Learned estimates of DFT results for real and hypothetical materials

ML-r²SCAN with HSE06's shift run on amorphous Al-In-Ti-O (cation ratio Al:In:Ti = 49:46:5) (remark: a learned potential made the glass; this method failed a lab check) finished: estimated Tauc optical gap = 3.38 eV
ML-r²SCAN with HSE06's shift run on amorphous bismuth-silicon-antimony (57 at.% Bi, 39 at.% Si and 4 at.% Sb) (remark: a learned potential made the glass; this method failed a lab check) finished: estimated Tauc optical gap = 0.69 eV
ML-r²SCAN with HSE06's shift run on amorphous Hf-La-Al-O (cation ratio Hf:La:Al = 53:32:15) (remark: a learned potential made the glass; this method failed a lab check) finished: estimated Tauc optical gap = 5.56 eV
ML-r²SCAN with HSE06's shift run on amorphous indium-germanium-selenium (9 at.% In, 47 at.% Ge and 44 at.% Se) (remark: a learned potential made the glass; this method failed a lab check) finished: estimated Tauc optical gap = 0.55 eV
ML-r²SCAN with HSE06's shift run on amorphous germanium-tellurium-selenium-sulfur (25 at.% Ge, 30 at.% Te, 20 at.% Se and 25 at.% S) (remark: a learned potential made the glass; this method failed a lab check) finished: estimated Tauc optical gap = 1.13 eV
ML-r²SCAN with HSE06's shift run on amorphous barium-tellurium (17 at.% Ba and 83 at.% Te) (remark: a learned potential made the glass; this method failed a lab check) finished: estimated Tauc optical gap = 0.90 eV
ML-r²SCAN with HSE06's shift run on amorphous Si85B10Al5 oxynitride with 41% N (remark: a learned potential made the glass; this method failed a lab check) finished: estimated Tauc optical gap = 5.29 eV
ML-r²SCAN with HSE06's shift run on amorphous Zr14.4Al14Y11.6O46.3N13.8 (remark: a learned potential made the glass; this method failed a lab check) finished: estimated Tauc optical gap = 3.88 eV
ML-r²SCAN with HSE06's shift run on amorphous barium-tellurium-selenium (30 at.% Ba, 48 at.% Te and 22 at.% Se) (remark: a learned potential made the glass; this method failed a lab check) finished: estimated Tauc optical gap = 1.38 eV
ML-r²SCAN with HSE06's shift run on amorphous antimony-tellurium-sulfur (22 at.% Sb, 66 at.% Te and 12 at.% S) (remark: a learned potential made the glass; this method failed a lab check) finished: estimated Tauc optical gap = 0.58 eV
ML-r²SCAN with HSE06's shift run on amorphous W-Zr-Ti-O (cation ratio W:Zr:Ti = 46:42:12) (remark: a learned potential made the glass; this method failed a lab check) finished: estimated Tauc optical gap = 4.14 eV
ML-r²SCAN with HSE06's shift run on amorphous Zn64Ge25W11 oxide (remark: a learned potential made the glass; this method failed a lab check) finished: estimated Tauc optical gap = 3.59 eV
ML-r²SCAN with HSE06's shift run on amorphous Ti-B-W-Te-O (cation ratio Ti:B:W:Te = 54:25:11:10) (remark: a learned potential made the glass; this method failed a lab check) finished: estimated Tauc optical gap = 3.95 eV
ML-r²SCAN with HSE06's shift run on amorphous Sc14.6Zr13Hf13O30.3N29.1 (remark: a learned potential made the glass; this method failed a lab check) finished: estimated Tauc optical gap = 3.15 eV
ML-r²SCAN with HSE06's shift run on amorphous (Bi0.51La0.49)2O3 (remark: a learned potential made the glass; this method failed a lab check) finished: estimated Tauc optical gap = 3.25 eV
ML-r²SCAN with HSE06's shift run on amorphous Sr/Zr-doped SiO2 (6 cation % Sr and 5 cation % Zr) (remark: a learned potential made the glass; this method failed a lab check) finished: estimated Tauc optical gap = 6.19 eV
ML-r²SCAN with HSE06's shift run on amorphous In-Ti-Si-O (cation ratio In:Ti:Si = 75:21:4) (remark: a learned potential made the glass; this method failed a lab check) finished: estimated Tauc optical gap = 3.01 eV
ML-r²SCAN with HSE06's shift run on amorphous antimony-tellurium-sulfur (6 at.% Sb, 38 at.% Te and 56 at.% S) (remark: a learned potential made the glass; this method failed a lab check) finished: estimated Tauc optical gap = 0.83 eV
ML-r²SCAN with HSE06's shift run on amorphous Si32.1Sr5.7Ba2.8O32.7N26.7 (remark: a learned potential made the glass; this method failed a lab check) finished: estimated Tauc optical gap = 4.96 eV
ML-r²SCAN with HSE06's shift run on amorphous germanium-selenium-sulfur (7 at.% Ge, 34 at.% Se and 59 at.% S) (remark: a learned potential made the glass; this method failed a lab check) finished: estimated Tauc optical gap = 2.00 eV
ML-r²SCAN with HSE06's shift run on amorphous Mg53Si40W7 oxide (remark: a learned potential made the glass; this method failed a lab check) finished: estimated Tauc optical gap = 5.15 eV
ML-r²SCAN with HSE06's shift run on amorphous Si-Mg-Al-O (cation ratio Si:Mg:Al = 71:24:5) (remark: a learned potential made the glass; this method failed a lab check) finished: estimated Tauc optical gap = 6.43 eV
ML-r²SCAN with HSE06's shift run on amorphous Zr-Ti-Ta-O (cation ratio Zr:Ti:Ta = 61:28:11) (remark: a learned potential made the glass; this method failed a lab check) finished: estimated Tauc optical gap = 4.37 eV
ML-r²SCAN with HSE06's shift run on amorphous Si81Ca19 oxynitride with 24% N (remark: a learned potential made the glass; this method failed a lab check) finished: estimated Tauc optical gap = 5.65 eV